crystal	symmetry	system	functional	surface energy σ [J/m2]
(10-11)-oriented hexagonal Li2IrGa3 surface	P6_3/mmc, #194	-	ML-r2SCAN meta-GGA	1.05
(041)-oriented orthorhombic HoI2Cl surface	Cmcm, #63	-	ML-r2SCAN+rVV10	0.15
(201)-oriented triclinic MgAc8W7O24 surface	P-1, #2	-	ML-r2SCAN meta-GGA	1.35
MnCoZn2	Immm	(001) surface	ML-r2SCAN meta-GGA	1.61
Mg3ZnAl2	P4/mmm	(100) surface	ML-r2SCAN meta-GGA	0.91
(101)-oriented orthorhombic Hf5Ru6Zn surface	Immm, #71	-	ML-r2SCAN meta-GGA	2.71
(100)-oriented tetragonal Hf2Nb2Bi2C2O13 surface	P4_2nm, #102	-	ML-r2SCAN+rVV10	0.81
(111)-oriented triclinic Ge3MoN4 surface	P-1, #2	-	ML-r2SCAN meta-GGA	0.71
(10-11)-oriented rhombohedral holmium orthoferrite surface	R-3c, #167	-	ML-r2SCAN+U	1.50
(102)-oriented tetragonal In4SnAs2S surface	I-42m, #121	-	ML-r2SCAN+rVV10	0.59
(112)-oriented tetragonal RbSr2SbO surface	P4/mmm, #123	-	ML-r2SCAN+rVV10	0.67
(10-11)-oriented hexagonal CuIrO2 surface	P-6m2, #187	-	ML-r2SCAN meta-GGA	1.10
(10-11)-oriented trigonal Si2Se3 surface	P-31m, #162	-	ML-r2SCAN meta-GGA	0.18
(001)-oriented tetragonal CaCdHfSe4 surface	P4_122, #91	-	ML-r2SCAN meta-GGA	0.47
(102)-oriented tetragonal In4Sb3S surface	I-42m, #121	-	ML-r2SCAN+rVV10	0.39
(211)-oriented orthorhombic Ba2Ag3Au surface	Fmmm, #69	-	ML-r2SCAN+D4	0.63
(001)-oriented tetragonal ScAg2Sb surface	P4/mmm, #123	-	ML-r2SCAN meta-GGA	0.77
(001)-oriented orthorhombic CsMgGaF6 surface	Imma, #74	-	ML-r2SCAN+rVV10	0.65
(10-11)-oriented hexagonal Mo2Fe3Ge surface	P6_3/mmc, #194	-	ML-r2SCAN meta-GGA	2.47
(001)-oriented triclinic Hf5Nb5Si4Ge4 surface	P-1, #2	-	ML-r2SCAN+rVV10	2.37
(130)-oriented orthorhombic Ba2InAsTe5 surface	Cmc2_1, #36	-	ML-r2SCAN+rVV10	0.44
(112)-oriented tetragonal Na3Be3Ag3B3As8 surface	I-4m2, #119	-	ML-r2SCAN+rVV10	0.68
(310)-oriented cubic CoFe3As4 surface	P-43m, #215	-	ML-r2SCAN meta-GGA	0.86
(103)-oriented tetragonal NaRh8 surface	I4/mmm, #139	-	ML-r2SCAN meta-GGA	1.77
(11-1)-oriented monoclinic Mn2V3Te8 surface	C2/m, #12	-	ML-r2SCAN+rVV10	0.46
Ta3Te4Se2	I4	(001) surface	ML-DFT (PBEsol)	0.16
(010)-oriented monoclinic C14H10BrN3 surface	Cc, #9	-	ML-r2SCAN+rVV10	0.12
(101)-oriented tetragonal Hg2TcO4 surface	I-42m, #121	-	ML-r2SCAN meta-GGA	0.16
(101)-oriented monoclinic Sc3AsTe surface	P2_1/m, #11	-	ML-r2SCAN+rVV10	1.02
(110)-oriented monoclinic CaBe(CO3)2 surface	C2/c, #15	-	ML-r2SCAN meta-GGA	0.51
(20-21)-oriented hexagonal Nb2Sn surface	P6_3/mmc, #194	-	ML-r2SCAN meta-GGA	1.85
(110)-oriented orthorhombic HgIn2SiAs4 surface	Pmn2_1, #31	-	ML-r2SCAN meta-GGA	0.42